Estimates from a network trained on simulations for materials that may not exist (not calculations)

* monoclinic In2SiO5 [P21/c]: ML-r2SCAN vibrational free energy (298 K) 52 meV/atom
* monoclinic YAl2IrPd8 [P21/m]: ML-r2SCAN lowest plasmon 13.4 eV